Properties predicted by machine learning for real and hypothetical materials (not first-principles results):

formula, symmetry, system, functional, remark, result
Si with an amorphous P₀.₇Pb₀.₃O₁.₃₅ overlayer, -, -, ML-r2SCAN with hybrid band edges, a learned potential made the glass; this method failed a lab check, electron barrier height 2.50 eV
Zr₂N₂Se, P6₃/mmc, S substitutional on N, ML-r2SCAN with HSE06 band edges, further charges may be stable, (+/0) CTL above the VBM 1.16 eV